Machine-learning estimates (not first-principles results)

With ML-r2SCAN+rVV10 with HSE06 band edges, we obtain for AlN (10-10) grown on CuGaSe$_{2}$ (101), coincidence cell 2 a valence offset (film less substrate) of -1.76 eV. With ML-r2SCAN+rVV10 with HSE06 band edges, we obtain for SrO (100) grown on cubic ZnS (110), coincidence cell 2 a valence offset (film less substrate) of -0.16 eV. Calculations on the rhombohedral LiCoO2 (10-14)/orthorhombic Rb2P3 (011) heterojunction with ML-r2SCAN+rVV10 with HSE06 band edges yield a valence offset (film less substrate) of -2.16 eV. Calculations on PtO$_{2}$ (110) grown on Ta$_{3}$N$_{5}$ (001) with ML-r2SCAN+rVV10 with HSE06 band edges yield a valence offset (film less substrate) of -0.45 eV. With ML-r2SCAN+rVV10 with HSE06 band edges, we obtain for Sb$_{2}$Te$_{3}$ (0001) grown on Cu$_{2}$O (110) a valence offset (film less substrate) of 0.32 eV. Calculations on SrH$_{2}$ (001) grown on Si$_{2}$N$_{2}$O (100) with ML-r2SCAN+rVV10 with HSE06 band edges yield a valence offset (film less substrate) of 1.68 eV. Calculations on Si$_{2}$N$_{2}$O (110) grown on AlAs (110) with ML-r2SCAN+rVV10 with HSE06 band edges yield a valence offset (film less substrate) of -1.81 eV. With ML-r2SCAN+rVV10 with HSE06 band edges, we obtain for KF (100) grown on Mg$_{2}$NF (001) a valence offset (film less substrate) of -4.99 eV. Calculations on GaP (100) grown on SiSe$_{2}$ (110), coincidence cell 2 with ML-r2SCAN+rVV10 with HSE06 band edges yield a valence offset (film less substrate) of 1.74 eV. Calculations on In$_{2}$S$_{3}$ (001) grown on RuS$_{2}$ (100) with ML-r2SCAN+rVV10 with HSE06 band edges yield a valence offset (film less substrate) of -0.47 eV. Calculations on SrZnF$_{4}$ (001) grown on Ba$_{2}$ZnO$_{3}$ (001) with ML-r2SCAN+rVV10 with HSE06 band edges yield a valence offset (film less substrate) of -3.36 eV. Calculations on KH (100) grown on HfS$_{2}$ (0001) with ML-r2SCAN+rVV10 with HSE06 band edges yield a valence offset (film less substrate) of 1.07 eV. Calculations on KZnF$_{3}$ (110) grown on MgNb$_{2}$O$_{6}$ (010), coincidence cell 2 with ML-r2SCAN+rVV10 with HSE06 band edges yield a valence offset (film less substrate) of -0.67 eV. Calculations on CaSb$_{2}$O$_{6}$ (10-11) grown on WSe$_{2}$ (0001) with ML-r2SCAN+rVV10 with HSE06 band edges yield a valence offset (film less substrate) of -3.47 eV. With ML-r2SCAN+rVV10 with HSE06 band edges, we obtain for I-43m Ca4Al6O13(100) on Fm-3m BaO(100), fit 2 a valence offset (film less substrate) of -2.09 eV. With ML-r2SCAN+rVV10 with HSE06 band edges, we obtain for AgCu$_{2}$PS$_{4}$ (010) grown on PbSe (100) a valence offset (film less substrate) of -1.11 eV. With ML-r2SCAN+rVV10 with HSE06 band edges, we obtain for Pbcn Rh2O3(100) on Pnma Sb2Se3(100) a valence offset (film less substrate) of -0.27 eV. Calculations on Na$_{3}$As (0001) grown on cubic GeTe (100) with ML-r2SCAN+rVV10 with HSE06 band edges yield a valence offset (film less substrate) of -0.55 eV. With ML-r2SCAN+rVV10 with HSE06 band edges, we obtain for BaGeF$_{6}$ (01-12) grown on ZnPtF$_{6}$ (01-12) a valence offset (film less substrate) of -1.29 eV. With ML-r2SCAN+rVV10 with HSE06 band edges, we obtain for P63/mmc MoS2(0001) on Pnma CaZrO3(100), fit 3 a valence offset (film less substrate) of 1.74 eV. Calculations on MgGeO$_{3}$ (110) grown on FeP$_{2}$ (010) with ML-r2SCAN+rVV10 with HSE06 band edges yield a valence offset (film less substrate) of -2.48 eV. Calculations on Bi$_{2}$S$_{3}$ (100) grown on CoCr$_{2}$O$_{4}$ (100) with ML-r2SCAN+rVV10 with HSE06 band edges yield a valence offset (film less substrate) of 0.26 eV. With ML-r2SCAN+rVV10 with HSE06 band edges, we obtain for P2/c ZnWO4(110) on Pnma SrTa2O6(100) a valence offset (film less substrate) of 0.15 eV. With ML-r2SCAN+rVV10 with HSE06 band edges, we obtain for TmNiSb (110) grown on HfSiO$_{4}$ (101) (remark: 4f levels left out) a valence offset (film less substrate) of 4.79 eV.